Approximate values from a learned model for possibly hypothetical materials (not simulated directly)

ML-r²SCAN+rVV10 predicts that amorphous Si-Mg-O-N (cation ratio Si:Mg = 95:5, N/(N+O) = 0.6) (remark: a learned potential made the glass) has a ρ of 2.83 g cm⁻³.